README: all listed values are machine-learned estimates of what the stated method would give and should not be cited as calculations or measurements. Some random noise has been added.

Note that the estimated HSE06 stepwise interstitial binding energy for an interstitial Mo atom bound to a cluster of one C substituted next to a vacancy in germanium (remark: all defects neutral) is 4.4 eV.
Note on the Sb(0001)/rutile-type TiO2(110) stack with an amount of Cl equivalent to 1.17 ML between the layers (remark: this method failed a lab check: a work of adhesion's change between two substrates): relaxed interfacial work of separation with estimated r2SCAN+rVV10 is 0.24 J/m2.
Estimated HSE06 puts the pair binding energy for an interstitial C atom in the first coordination shell of Mg on the Ge sublattice in germanium (remark: all defects neutral) at about 2.0 eV.
With estimated r2SCAN+rVV10, the relaxed work of separation (impurity left on the energetically preferred surface) for the Cd(0001)/B-ended aluminium diboride-type HfB2(0001) stack with Cl at a coverage of 1/3 ML between the layers (remark: this method has passed no lab check, and failed one on pairs that react) is about 1.57 J/m².
The binding energy (separated minus paired, all defects neutral) that estimated HSE06 assigns to Ta at an interstitial site and interstitial Ni on neighbouring sites in HfO2 (P21/c) is -0.3 eV.
Next is an interface holding 0.33 ML of S between Nb(110) and β-YF3-type YF3(010) (remark: not checked against measurements), where estimated r2SCAN puts the work of separation at 0.1 J/m2.
At the estimated r2SCAN level, the separation energy per unit area (after relaxation, impurity kept on the side that minimizes the energy) for the interface between Sn(100) and rock salt-type NbN(001) containing 13.4 atoms/nm² of H (remark: not checked against measurements) is about 0.24 J/m².
The estimated r2SCAN prediction for the dopant segregation energy (best interface site relative to the semiconductor interior, negative if the interface is preferred) of an extra Na atom between lattice sites at an interface site in the Ni2Si (Co2Si type)/Ge(111) stack (remark: an idealized interface) is -1.8 eV.
The estimated r2SCAN prediction for the interface segregation energy of one C atom in an interstitial position at the plane of contact between ReSi (relaxed from COD 4124670) and SiGe(001) (remark: an idealized interface) is -2.05 eV.
Q: What is the estimated r2SCAN work of separation (relaxed separated slabs minus the joined interface, per unit area, with the impurity on its preferred side) for the V(110)/bixbyite-type Y2O3(110) stack with 6.3e14 N atoms per square centimetre between the layers (remark: not checked against measurements)? A: 1.2 J/m².
With exchange and correlation described by estimated r2SCAN+rVV10, the relaxed work of separation (cost per unit area of detaching the film, with the impurity on the more favourable face) for Ag(001) on rock salt-type ZrN(001) with 3.8 atoms/nm² of H where the two meet (remark: this method has passed no lab check, and failed one on pairs that react) is about 1.7 J/m2.
